Rough figures, taken from calculations and perturbed at random

| crystal | symmetry | system | theory | remark | result |
|---|---|---|---|---|---|
| InGaZnO4 | - | H interstitial in the +1 charge state, ordered crystalline | approximate HSE06 | - | energy barrier for diffusion (excluding formation) (along [0 1 0]) 0.34 eV |
| SiC | P63mc | P_i in the +3 charge state, 4H | approximate HSE06 | - | kinetic barrier to long-range diffusion (within the (0 0 1) plane) 1.18 eV |
| ZrO2 | - | diffusing As interstitials carrying total charge +5, monoclinic | approximate r2SCAN | - | migration barrier (along [1 0 1]) 2.71 eV |
| SiO2 | - | Au on interstitial sites in the +1 charge state, α-quartz | approximate r2SCAN | - | hopping barrier for long-range diffusion (along [0 0 1]) 0.46 eV |
| Si | Fd-3m | N(Si) diffusing via V(Si) in the 0 charge state, diamond-cubic, unpaired electrons: 1 | approximate HSE06 | The program warned of excitonic_instability at the lowest form or on the highest hop, so an electronic state may not be the lowest | diffusion barrier (in all three dimensions) 2.98 eV |
| zinc-blende InP | - | In-site Zr with an adjacent In vacancy, q = -2 | approximate HSE06 | - | migration barrier (in all three dimensions) 1.19 eV |
| BN | P63/mmc | S migration by the vacancy mechanism, hexagonal, on N's site, paired with a vacancy of N, charge +2 | approximate HSE06 | The guest and the vacancy have formal charges of one sign, so they may repel, and be kept together only by the definition; At the highest saddle the closed shell isn't the lowest electronic state | kinetic barrier to long-range diffusion (in all three dimensions) 5.98 eV |
| zinc-blende ZnTe | - | Ni(Zn) diffusing via V(Zn) with charge -2, unpaired electrons: 2 | approximate r2SCAN | - | migration barrier (in all three dimensions) 1.26 eV |
| GaSb | - | interstitial Al atom, q = +1, zinc-blende | approximate r2SCAN | - | diffusion barrier (in all three dimensions) 1.93 eV |
| ZrSiO4 | - | +1 state of interstitially diffusing Na, zircon-type | approximate HSE06 | - | kinetic barrier to long-range diffusion (along [0 0 1]) 0.22 eV |
| HfZrO4 | Pc | N migration by the interstitial mechanism, ordered ferroelectric, charge -3 | approximate HSE06 | - | diffusion barrier (along [1 0 0]) 1.51 eV |
| CdTe | F-43m | B interstitial [+1], zinc-blende | approximate HSE06 | - | kinetic barrier to long-range diffusion (in all three dimensions) 0.73 eV |
| GaAs | F-43m | interstitially diffusing Ru, q = 0, zinc-blende, unpaired electrons: 2 | approximate r2SCAN | The search reached its limit of time before it had tried every likely hop, so a lower path is likelier than usual | hopping barrier for long-range diffusion (in all three dimensions) 0.93 eV |
| LaAlO3 | R-3c | K in interstitial configuration in charge state +1, rhombohedral | approximate HSE06 | - | energy barrier for diffusion (excluding formation) (in all three dimensions) 0.82 eV |
| AlN | P63mc | B migration by the interstitial mechanism, wurtzite, charge +3 | approximate HSE06 | - | kinetic barrier to long-range diffusion (within the (0 0 1) plane) 1.25 eV |
| Ga2O3 | C2/m | substitutional B on the Ga sublattice diffusing with a Ga vacancy carrying total charge -3, β-phase | approximate r2SCAN | - | hopping barrier for long-range diffusion (along [0 1 0]) 2.5 eV |
| MoS2 | P63/mmc | migration of interstitial zinc, bulk 2H, charge +2 | approximate r2SCAN | - | migration barrier (within the (0 0 1) plane) 0.75 eV |
| Y3Al5O12 | Ia-3d | N hopping via vacancies, garnet, on O's site, paired with a vacancy of O, charge -1 | approximate r2SCAN | At the highest saddle the closed shell isn't the lowest electronic state | energy barrier for diffusion (excluding formation) (along [1 -1 -1]) 3.25 eV |
| ZnO | - | Sn substituting Zn and migrating via a Zn vacancy [0], wurtzite | approximate r2SCAN | - | rate-limiting migration barrier (within the (0 0 1) plane) 1.68 eV |
| ZnSe | - | -1 state of In substituting Zn and migrating via a Zn vacancy, zinc-blende | approximate HSE06 | - | migration energy (in all three dimensions) 1.76 eV |
| fcc platinum | #225 | vacancy-assisted diffusion of substitutional vanadium on Pt sites | approximate DFT (r2SCAN) | In r2SCAN the guest polarises the host, so that the supercell has 14 Bohr magnetons at the lowest form, and 4 at the saddle | migration energy (Em) for three-dimensional transport 1.2 eV |
| YF3 | Pnma | interstitially diffusing Ge, q = 0, orthorhombic | approximate HSE06 | - | migration barrier (along [0 1 0]) 0.65 eV |
| rhombohedral LiTaO3 | - | interstitial Au atoms in the +1 charge state | approximate r2SCAN | The r2SCAN search in 80 sites also met a path whose top is at only about 1.3 eV | hopping barrier for long-range diffusion (within the (0 0 1) plane) 1.26 eV |
| HfO2 | Pca21 | interstitial C atoms, q = -2, polar orthorhombic | approximate r2SCAN | - | diffusion barrier (along [0 0 1]) 1.09 eV |
| zinc-blende ZnS | - | Sn_Zn-V_Zn pair carrying total charge 0 | approximate HSE06 | - | migration barrier (in all three dimensions) 0.91 eV |
| BAs | F-43m | vacancy-mediated magnesium diffusion, zinc-blende, on B's site, paired with a vacancy of B, charge -4 | approximate r2SCAN | The guest and the vacancy have formal charges of one sign, so they may repel, and be kept together only by the definition; The r2SCAN search in 216 sites also met a path whose top is at only about 3.3 eV; The program warned of excitonic_instability at the lowest form or on the highest hop, so an electronic state may not be the lowest; At the highest saddle the closed shell isn't the lowest electronic state; In r2SCAN a state with 2 unpaired electrons is lower at the lowest form or the saddle, and no path was calculated in it | hopping barrier for long-range diffusion (in all three dimensions) 3.55 eV |
| bixbyite Y2O3 | - | K atom at an interstitial site [+1] | approximate r2SCAN | - | migration enthalpy (in all three dimensions) 2.07 eV |
| SnO2 | P42/mnm | Ti(i) in the +3 charge state, rutile, unpaired electrons: 1 | approximate r2SCAN | At the lowest form or the saddle a carrier is only weakly bound, and spreads over much of the supercell | energy barrier for diffusion (excluding formation) (along [0 0 1]) 0.09 eV |
| CaF2 | Fm-3m | Ni_int with charge 0, fluorite-type | approximate HSE06 | - | migration barrier (in all three dimensions) 0.75 eV |
| InGaAs2 | P-4m2 | Se_As + V_As complex, q = +2, ordered zinc-blende | approximate HSE06 | The guest and the vacancy have formal charges of one sign, so they may repel, and be kept together only by the definition | kinetic barrier to long-range diffusion (within the (0 0 1) plane) 2.33 eV |
| bulk 2H-WS2 | - | Se_S + V_S complex, q = 0 | approximate r2SCAN | At the highest saddle the closed shell isn't the lowest electronic state; If the spin changes on the way, to 2 unpaired electrons, the barrier in r2SCAN could be as low as 3.18 eV; If the spin changes on the way, to 2 unpaired electrons, the barrier in HSE06 could be as low as 3.23 eV | long-range migration barrier (within the (0 0 1) plane) 3.85 eV |
| YOF | R-3m | zinc migration by the interstitial mechanism, rhombohedral, charge +2 | approximate r2SCAN | - | migration barrier (within the (0 0 1) plane) 2.96 eV |